Machine-learning estimates, not calculations

surrogate r²SCAN+rVV10 gives Cmcm TiSi2(010) on Cmce Ta3I7(001) (remark: this method failed a lab check: work of separation) a work of separation (WoS) of 0.8 J/m².
surrogate r²SCAN+rVV10 gives cubic yttrium nitride (100) on top of spinel cobalt(II,III) oxide (100) a work of separation (WoS) of 2.7 J/m².
surrogate r²SCAN+rVV10 predicts that Pm-3m TiTc(111) on P63mc CdS(0001)A (remark: this method failed a lab check: work of separation) has a work of separation (WoS) of 3 J/m².
surrogate r²SCAN+rVV10 gives tetragonal zinc gallium selenide (100) on top of orthorhombic yttrium orthoferrite (001) a work of separation (WoS) of 0.5 J/m².
surrogate r²SCAN+rVV10 gives tetragonal Ti4O5 (001) on top of cubic iron rhodium (100) a work of separation (WoS) of 3.5 J/m².
surrogate r²SCAN+rVV10 gives β-PbF2 (111) on top of monoclinic arsenic telluride (001) a work of separation (WoS) of 0.3 J/m².
surrogate r²SCAN+rVV10 gives fcc silver (110) on top of cubic Sr3SnO (100) a work of separation (WoS) of 1.6 J/m².
surrogate r²SCAN+rVV10 predicts that monoclinic niobium diarsenide (001) on top of monoclinic Nb2Se (100) has a work of separation (WoS) of 2.7 J/m².
surrogate r²SCAN+rVV10 predicts that L12 HfIr3 (100) on top of hexagonal tungsten disulfide (0001) (remark: this method failed a lab check: work of separation) has a work of separation (WoS) of 1.7 J/m².
surrogate r²SCAN+rVV10 gives cubic LaMg (111) on top of hexagonal zirconium (10-11) a work of separation (WoS) of 2.2 J/m².
surrogate r²SCAN+rVV10 gives tetragonal tin (101) on top of monoclinic zirconia (110) (remark: this method failed a lab check: work of separation) a work of separation (WoS) of 0.7 J/m².
surrogate r²SCAN+rVV10 predicts that fcc rhodium (111) on top of trigonal CaZn2P2 (0001) (remark: this method failed a lab check: work of separation) has a work of separation (WoS) of 2.5 J/m².
surrogate r²SCAN+rVV10 predicts that cubic ScPt3 (100) on top of tetragonal Th2N2Te (101) (remark: this method failed a lab check: work of separation) has a work of separation (WoS) of 1.6 J/m².
surrogate r²SCAN+rVV10 gives hexagonal LiPd (10-10) on top of kagome CoSn (10-10) a work of separation (WoS) of 2.9 J/m².
surrogate r²SCAN+rVV10 gives pyroxene-type BiGaO3 (001) on top of fluorite calcium fluoride (110) a work of separation (WoS) of 0.7 J/m².
surrogate r²SCAN+rVV10 predicts that bcc niobium (111) on top of D0a TaNi3 (010) has a work of separation (WoS) of 5 J/m².
surrogate r²SCAN+rVV10 predicts that tetragonal dinickel boride (101) on top of trigonal tantalum hemicarbide (10-10) has a work of separation (WoS) of 6.1 J/m².
surrogate r²SCAN+rVV10 gives cubic zirconium dodecaboride (100) on top of ferroelectric orthorhombic zirconia (100) (remark: this method failed a lab check: work of separation) a work of separation (WoS) of 2.4 J/m².
surrogate r²SCAN+rVV10 gives hexagonal tungsten disulfide (0001) on top of cubic indium arsenide (110) a work of separation (WoS) of 0.3 J/m².
surrogate r²SCAN+rVV10 gives orthorhombic molybdenum diphosphide (111) on top of hexagonal Pt2Si3 (0001) a work of separation (WoS) of 2.3 J/m².
surrogate r²SCAN+rVV10 gives B2 TbMg (100) on top of tetragonal copper aluminum diselenide (110) (remark: this method failed a lab check: work of separation) a work of separation (WoS) of 2.2 J/m².
surrogate r²SCAN+rVV10 predicts that lithium (110)/tin dioxide (110) (rutile structure) (remark: this method failed a lab check: a work of adhesion's change between two substrates) has an interfacial cleavage energy of 2.7 J/m².
surrogate r²SCAN+rVV10 predicts that P-6m2 MoP(0001) on Ccce AuSn4(010) has a work of separation (WoS) of 3.4 J/m².
surrogate r²SCAN+rVV10 predicts that barium (110)/W-terminated ditungsten boride (001) (CuAl2 structure) (remark: this method has passed no lab check, and failed one on pairs that react) has an interfacial cleavage energy of 2.1 J/m².